Estimates, from a fitted model

Columns: ML-estimated Debye temperature Θ_D [kelvin]; ML-estimated thermal conductivity k [W/(m K)]
Mn2.66Rh4.75Ir0.25Si2: 350 17.4
Ba0.42Ni4Sb4.47Sn7.53: 270 22.8
LaNd2Cu2Se2O4 (I4/mmm): 300 2.18
Co1.03Fe0.97CrGa: 420 6.6
Be0.4Mn0.6O: 620 6.2
Au3Lu2Si5: 300 18.3
CoIn: 300 25.4
Tm1.9La0.1Ni0.93Si2.93: 400 13.4